compound & symmetry & system & method & remark & E_CBM - E(0/-1) [eV] \\
\hline
IrOsSiP7 & P1 & iridium vacancy & ML-r²SCAN with HSE06 band edges & further charges may be stable & 1.00 \\